Machine-learning estimates, not calculations

formula & method & work of separation per unit area [J/m^2] \\
\hline
P-3m1 Sc2C(10-10) on Fm-3m Co2FeAl(110) & ML-predicted r2SCAN+rVV10 & 2.41 \\
hexagonal AlTi$_4$N$_3$(0001)/tetragonal ZrSiSe(001) & ML-predicted r2SCAN+rVV10 & 2.72 \\
Fm-3m Ac(100) on P63/mmc V2AlC(0001) & ML-predicted r2SCAN+rVV10 & 2.56 \\
hexagonal NbSe$_2$(0001)/cubic TiIr$_3$(100) & ML-predicted r2SCAN+rVV10 & 2.57 \\